Machine-learning estimates, not calculations

o-HfO2 in #29, K_{i}-Ta_{Hf} associate | estimated HSE06 | E_b for (Ta_{Hf}-K_{i}) (q = -2) from Ta_{Hf} (q = -3) + K_{i} (q = +1) (positive if bound) 1.21 eV